At the ML-r2SCAN meta-GGA level, silicon dissolved at low concentration in Hf (hafnium) (No. 194) shows a heat of solution ΔH_sol from the pure element of -0.59 eV.

According to ML-HSE06 hybrid DFT, the (001) surface of Ti2Ir2SnS (I-42d) (from the bulk band edges) has an ionization potential (IP) of 4.75 eV.

According to ML-r²SCAN+rVV10 with HSE06 band edges, monolayer SnS on Ti(0001) (remark: this method failed a lab check) has a Schottky barrier to the conduction band of 1.06 eV.

According to ML-r2SCAN meta-GGA, amorphous Nb15.2Si14.3Bi1.6O68.9 (remark: a learned potential made the glass) has a total dielectric constant (electronic + ionic) of 10.5.

According to ML-r²SCAN+U, BaHoCoO4 (No. 19) (remark: 4f levels left out) has an estimated band gap E_g of 1.88 eV.

According to ML-r²SCAN+rVV10 with HSE06 band edges, a film of cubic NaBr (100) on monoclinic AlNbO4 (001) has a VBO (NaBr − AlNbO4) of 1.38 eV.

At the ML-r2SCAN meta-GGA level, Ba8Hf7Zr3Pt6O40 (C2/m) shows a shear modulus G of 65 GPa.

According to ML-r2SCAN meta-GGA, Rb3PSeS2O (No. 161) has an electron band mass of 0.62 m0.

According to ML-r²SCAN with hybrid band edges, amorphous Hf0.9Ti0.1O2 on Ge (remark: a learned potential made the glass; this method failed a lab check) has a ΔE_c (barrier for electrons) of 2.30 eV.

According to ML-r2SCAN meta-GGA, Ca2ScTaO6 (P-1) has a formation energy per atom of -3.50 eV per atom.

At the ML-r2SCAN meta-GGA level, amorphous Hf57Li34Ti9 oxide (remark: a learned potential made the glass) shows a total dielectric constant (electronic + ionic) of 17.3.

According to ML-r2SCAN meta-GGA, the (01-1) surface of Sr(PF6)F (P-1) has a surface energy of 0.21 J/m².